Machine-learning estimates, not calculations

Fe(110) (Im-3m) on a CdS(110) (F-43m) substrate by ML-predicted r²SCAN+rVV10 (remark: this method failed a lab check: work of separation) => work of separation 1.83 J/m²
P42/mnm RuO2(101) on P21/c Pd7Se2(001) by ML-predicted r²SCAN+rVV10 => work of separation 1.53 J/m²